Estimates, from a fitted model

Table. ML-estimated formation enthalpy [eV per atom].
potassium lithium oxide (KLiO) -1.64
yttrium arsenide (Y5As3) -1.38
manganese silver fluoride (MnAg2F6) -1.91
Rb3NaLa4Mo4O20 -2.71
thallium copper bromide (Tl3CuBr5) -0.76
Cr4O9Sb2 -2.04
copper strontium oxide (CuSr4O5) (space group C2/m) -2.62
Ho-Ti compound HoTi2 (space group Fd-3m) -0.03
Sr4Tl3SbSeS6 -1.39
Mn7GeO12 -2.03
NdI3O9 -1.07
manganese carbide (MnC6) (space group P6_3/mmc) 0.18
RbCl0.05Br0.95 -2.04
Tm-Al compound Tm3Al7 -0.48
CsCuN -0.09
Ag3SbSe4 -0.15